{"compound": "face-centered cubic Rh", "system": "single platinum impurity atom", "method": "ML-r2SCAN meta-GGA", "impurity solution energy relative to its pure element [eV]": -0.08}
{"compound": "PdGeAs2", "space_group": "Pna21", "method": "ML-r2SCAN meta-GGA", "remark": "without LO-TO splitting", "highest Γ-point phonon frequency [cm-1]": 272}
{"compound": "Be(F2PO2)2", "space_group": "P41212, no. 92", "method": "ML-r²SCAN+rVV10", "rigidity modulus [GPa]": 11.3}
{"compound": "amorphous Te0.72Sc0.28O0.93N0.62", "method": "ML-r2SCAN meta-GGA", "remark": "a learned potential made the glass", "predicted band gap Eg including band-tail states [eV]": 1.87}
{"compound": "amorphous Al90Ta4Se6", "method": "ML-r²SCAN+rVV10", "remark": "a learned potential made the glass", "Young's modulus E [GPa]": 85}
{"compound": "Pr2Ni3P4", "space_group": "P-4m2, no. 115", "system": "(001) surface plane", "method": "ML-r2SCAN meta-GGA", "surface energy per unit area [J m-2]": 1.23}
{"compound": "MgZnWO4F2", "space_group": "P2/c, no. 13", "system": "at 300 K", "method": "ML-r2SCAN meta-GGA", "lattice thermal conductivity κ_pure of isotopically pure material [W/(m K)]": 4.2}
{"compound": "ZrC on ZnSe(110)", "method": "ML-r2SCAN meta-GGA", "interfacial energy per unit area (γ_int) [J m-2]": 0.10}
{"compound": "CoVWO6", "space_group": "P-31c, no. 163", "method": "ML-r²SCAN+U", "electron effective mass m* [m₀]": 3.7}
{"compound": "Ca2Hf2Si3", "space_group": "Cmcm, no. 63", "system": "(010) surface plane", "method": "ML-r2SCAN meta-GGA", "surface energy per unit area [J m-2]": 0.75}
{"compound": "amorphous (SiO2)0.864(B2O3)0.114(Y2O3)0.023", "method": "ML-r²SCAN with HSE06's shift", "remark": "a learned potential made the glass; this method failed a lab check", "predicted Eg (Tauc) [eV]": 7.32}
{"compound": "NaCuCrCl6", "space_group": "P-1, no. 2", "method": "ML-r²SCAN+U", "rigidity modulus [GPa]": 10.2}
{"compound": "SrCeTi2O6", "space_group": "I4/m", "system": "Sr and Ti on each other's sites, charge: 0", "method": "ML-r²SCAN+U", "energy required to interchange two atoms on nearby lattice sites [eV]": 3.89}
{"compound": "Ca4Al2NiGe3O16", "space_group": "C2/c, no. 15", "method": "ML-r²SCAN+U", "predicted band gap Eg [eV]": 0.75}
{"compound": "Cs5CrIn2Bi2P2", "space_group": "C2, no. 5", "system": "(10-1) surface plane", "method": "ML-r²SCAN+rVV10", "ionisation energy [eV]": 2.10}
{"compound": "BaGeSi3O9", "space_group": "P-6c2, no. 188", "method": "ML-r²SCAN, quasi-harmonic to first order", "mean linear thermal expansion coefficient at 300 K from r2SCAN [10⁻⁶/K]": 3.3}
{"compound": "Ca7CdZn16N16", "space_group": "C2/m, no. 12", "system": "(001) surface plane", "method": "ML-r2SCAN meta-GGA", "ionisation energy [eV]": 3.74}
{"compound": "Ra2MoO5", "space_group": "R3, no. 146", "method": "ML-r²SCAN+rVV10", "predicted band gap Eg [eV]": 2.80}
{"compound": "CaSe2O5", "space_group": "Pbcn, no. 60", "system": "oxygen vacancy", "method": "ML-HSE06 hybrid DFT", "remark": "further charges may be stable", "(0/-) acceptor level above the valence band [eV]": 3.75}
{"compound": "Y3Sc12Ni8Ir", "space_group": "Pmc21, no. 26", "method": "ML-r2SCAN meta-GGA", "predicted band gap Eg [eV]": 0.00}
{"compound": "CdBeTe2", "space_group": "P-4m2, no. 115", "method": "ML-r²SCAN+rVV10", "remark": "without LO-TO splitting", "highest Γ-point phonon frequency [cm-1]": 447}
{"compound": "Zr3NSi", "space_group": "Cmcm", "system": "(130) surface", "method": "ML-r2SCAN meta-GGA", "electron work function [eV]": 3.78}
{"compound": "monolayer Bi2Te3 on NiAl(110)", "method": "ML-r²SCAN+rVV10", "energy per unit area to separate the interface into unrelaxed slabs [J m-2]": 1.00}
{"compound": "amorphous Ge37Te32Se31", "method": "ML-r2SCAN meta-GGA", "remark": "a learned potential made the glass", "static dielectric constant ε0": 17.3}